Rough figures, taken from calculations and perturbed at random

approximate HSE06 predicts that Mg on Ga's site next to Mn on Ga's site in wurtzite GaN (P63mc) has an E_bind (neutral defects, positive = bound) of 0.56 eV. approximate HSE06 gives a missing oxygen atom adjacent to a chlorine dopant on an oxygen site in monoclinic O2Zr an E_bind (E_F at midgap, positive = bound) of 0.38 eV. approximate HSE06 gives a nitrogen dopant on an oxygen site adjacent to a magnesium dopant on a scandium site in bixbyite O3Sc2 (remark: Mg_Sc–N_O(+4) can rearrange into a lower defect; the host may rearrange around Mg_Sc–N_O(+4)) an E_bind (Mg(Sc)^0 + N(O)^4+ -> (Mg(Sc)-N(O))^4+, positive = bound) of 1.3 eV. approximate HSE06 gives oxygen at an interstitial site adjacent to fluorine at an interstitial site in 4H-CSi (P63mc, hexagonal) an E_bind (F(i)^+ + O(i)^0 -> (F(i)-O(i))^+, positive = bound) of 1.62 eV. approximate HSE06 gives N on O's site next to N on O's site in α-quartz GeO2 (P3121) an E_bind (N(O)^- + N(O)^- -> (N(O)-N(O))^2-, positive = bound) of -0.78 eV. approximate HSE06 predicts that a substitutional tin impurity adjacent to a substitutional nitrogen impurity in diamond (C) has an E_bind (N(C)^- + Sn(C)^0 -> (N(C)-Sn(C))^-, positive = bound) of 1.83 eV. approximate HSE06 predicts that hydrogen at an interstitial site adjacent to a silicon dopant on an aluminum site in sapphire (Al2O3) has an E_bind (Si(Al)^+ + H(i)^- -> (Si(Al)-H(i))^0, positive = bound) of 0.54 eV. approximate HSE06 gives hydrogen at an interstitial site adjacent to a substitutional silicon impurity in Ge-I an E_bind (E_F at midgap, positive = bound) of 0.04 eV. approximate HSE06 predicts that a molybdenum divacancy in 2H-MoS2 (remark: v_Mo–v_Mo(-3) may not be converged; v_Mo–v_Mo can rearrange into a lower defect) has an E_bind (v(Mo)^2- + v(Mo)^- -> (v(Mo)-v(Mo))^3-, positive = bound) of 1.9 eV. approximate HSE06 gives a sulfur dopant on an oxygen site adjacent to a carbon dopant on an oxygen site in monoclinic HfO2 (P21/c, monoclinic) (remark: a level of C_O–S_O may be missing) an E_bind (C(O)^0 + S(O)^0 -> (C(O)-S(O))^0, positive = bound) of 2.25 eV. approximate HSE06 predicts that oxygen at an interstitial site adjacent to a carbon dopant on a nitrogen site in β-N4Si3 (P63/m, hexagonal) has an E_bind (C(N)^- + O(i)^0 -> (C(N)-O(i))^-, positive = bound) of 2.32 eV. approximate HSE06 gives the gold–vacancy pair in diamond cubic Si an E_bind (E_F at midgap, positive = bound) of 3.74 eV. approximate HSE06 predicts that a scandium dopant on a titanium site adjacent to a niobium dopant on a titanium site in tetragonal O3SrTi (I4/mcm, tetragonal) (remark: sensitive to the host's soft mode; the perfect host can distort, which the reference lacks) has an E_bind (neutral defects, positive = bound) of 2.78 eV. approximate HSE06 predicts that a hafnium dopant on an aluminum site adjacent to a hafnium dopant on an aluminum site in wurtzite AlN has an E_bind (neutral defects, positive = bound) of 1.6 eV. approximate HSE06 predicts that Ga on Hf's site next to Si on Hf's site in HfZrO4 (Pc) (an ordered alloy) has an E_bind (Ga(Hf)^- + Si(Hf)^0 -> (Ga(Hf)-Si(Hf))^-, positive = bound) of 0.49 eV. approximate HSE06 predicts that an indium dopant on a gallium site adjacent to a copper dopant on a gallium site in zinc-blende AsGa has an E_bind (Cu(Ga)^0 + In(Ga)^0 -> (Cu(Ga)-In(Ga))^0, positive = bound) of 0.07 eV. approximate HSE06 predicts that a vacancy of Zn next to interstitial H in ZnTe (F-43m) has an E_bind (v(Zn)^2- + H(i)^+ -> (v(Zn)-H(i))^-, positive = bound) of 1.31 eV. approximate HSE06 predicts that a silicon dopant on a lanthanum site adjacent to a silicon dopant on a lanthanum site in hexagonal La2O3 (P-3m1, trigonal) has an E_bind (Si(La)^- + Si(La)^+ -> (Si(La)-Si(La))^0, positive = bound) of 0.65 eV. approximate HSE06 predicts that a native gallium interstitial adjacent to a carbon dopant on an oxygen site in β-Ga2O3 (C2/m, monoclinic) (remark: C_O–Ga_i(+6) may not be converged) has an E_bind (C(O)^3+ + Ga(i)^3+ -> (C(O)-Ga(i))^6+, positive = bound) of -1.53 eV. approximate HSE06 predicts that hydrogen at an interstitial site adjacent to a nitrogen dopant on a phosphorus site in ZB InP has an E_bind (E_F at the CBM, positive = bound) of 1.15 eV. approximate HSE06 gives a missing sulfur atom adjacent to a chlorine dopant on a sulfur site in zinc-blende SZn (F-43m, cubic) an E_bind (Cl(S)^+ + v(S)^0 -> (Cl(S)-v(S))^+, positive = bound) of 0.14 eV. approximate HSE06 gives an oxygen dopant on a sulfur site adjacent to a carbon dopant on a sulfur site in tungstenite (S2W) (P63/mmc, hexagonal) (remark: C_S–O_S(0) has its parts in two layers) an E_bind (neutral defects, positive = bound) of -0.2 eV. approximate HSE06 gives Be on Ga's site next to Si on Sb's site in zinc-blende GaSb (F-43m) an E_bind (Be(Ga)^- + Si(Sb)^- -> (Be(Ga)-Si(Sb))^2-, positive = bound) of -0.74 eV. approximate HSE06 gives an aluminum dopant on a magnesium site adjacent to an aluminum dopant on a magnesium site in rock-salt MgO an E_bind (neutral defects, positive = bound) of -0.46 eV.